To the reader: each result here is what a machine-learned model estimates the named functional would give, not a calculation or measurement. Some random noise has been added.

For Ir(001) bonded to ReO3(110) (rhenium trioxide structure) with 9.3 H atoms per square nanometre in between (remark: this method has passed no lab check, and failed one on pairs that react), surrogate r2SCAN+rVV10 gives the relaxed film-substrate work of separation as 0.61 J/m2.
Based on surrogate r2SCAN, the interfacial dopant segregation energy for an interface between YB2 and Si(111) containing In occupying one Si site (remark: an idealized interface) is estimated at -0.43 eV.
The predicted segregation energy per atom (most stable interface position minus a position inside the semiconductor) for Zn at an interstitial site at the interface that SiGe(001) forms with amorphous SrO (remark: an idealized interface; a learned potential made the glass), using surrogate r2SCAN, is -1.6 eV.
Next is an interstitial Zr atom at the Si(001) face beneath a layer of IrO2 (remark: an idealized interface), where surrogate r2SCAN puts the bulk-to-interface transfer energy (dopant energy at the best interface site minus that in the semiconductor) at -2.2 eV.
Our surrogate r2SCAN estimate of the work of separation after relaxation for RuAl(110) deposited over 5.6 atoms of Ti per square nanometre on Y-ended YB2(11-21) (aluminium diboride structure) (remark: not checked against measurements) is about 2.8 J/m².
For the nearest-neighbour pair of substitutional Sr on the Y site and a vacancy left by a missing O atom in Y2O3 (Ia-3), the binding energy (cost of moving the two defects far apart, all species neutral) at the surrogate HSE06 level of theory is about 4.5 eV.
Result for Zr at a site normally held by Si next to the Si monovacancy in hafnon, HfSiO4 (remark: all defects neutral), surrogate HSE06 level, pair binding energy: about 0.9 eV.
The surrogate HSE06 value of the attachment energy (one extra neutral interstitial joining a neutral cluster, positive if bound) for interstitial B attached to the vacancy-dopant cluster B2V in silicon is about 5.6 eV.
Checked the surrogate HSE06 neutral-state binding energy for an extra Cl atom between lattice sites adjacent to a single Hf atom replacing Ge in germanium and got 1.32 eV.
Q: What is the surrogate HSE06 binding energy for the nearest-neighbour pair of B occupying one Zn site and F at a site normally held by Te in ZnTe (F-43m) (remark: all defects neutral)? A: about 1.0 eV.
Based on surrogate r2SCAN+rVV10, the interfacial work of separation for Sn(100) bonded to polar orthorhombic hafnia-type ZrO2(110) with 5.4 atoms/nm² of C in between (remark: this method failed a lab check: a work of adhesion's change between two substrates) is estimated at 0.4 J/m2.
In the surrogate r2SCAN+rVV10 description of a layer of Tl(0001) on a substrate of lithium metasilicate-type Li2SiO3(100) with P at a coverage of 1.44 ML sandwiched between them (remark: this method failed a lab check: a work of adhesion's change between two substrates), the work of separation (relaxed separated slabs minus the joined interface, per unit area, with the impurity on its preferred side) is 0.4 J/m2.
If surrogate r2SCAN is used for the TiN(001)/NaCl(001) (rock salt structure) junction incorporating O at a dose of 1.3e15 cm^-2 (remark: not checked against measurements), the resulting work of separation after relaxation is 0.1 J/m².
For H at a site normally held by Si adjacent to the Au_i defect in SiGe (F-43m) (remark: all defects neutral), we find the surrogate HSE06 binding energy to be 3.19 eV.
The predicted neutral-pair binding energy for the 1NN complex of one Hf atom in an interstitial position with Cl occupying one S site in ZnS, using surrogate HSE06, is 0.7 eV.
For a system consisting of the nearest-neighbour configuration of the Mo vacancy and Cr at a site normally held by Mo in MoS2 (P63/mmc), the surrogate HSE06 defect-pair binding energy (all species neutral, positive for attraction) is 0.2 eV.
The surrogate HSE06 value of the pair binding strength (energy by which the neutral pair lies below its separate neutral constituents) for one Zn atom in an interstitial position and substitutional H on the O site side by side in TiO2 (I41/amd) is 1.6 eV.
Question: For the TiN(001)/B-type pentoxide-type Nb2O5(111) stack with C at a dose of 9.9e14 cm^-2 between the layers (remark: not checked against measurements), what is the interfacial work of separation in surrogate r2SCAN? Answer: about 0.0 J/m².
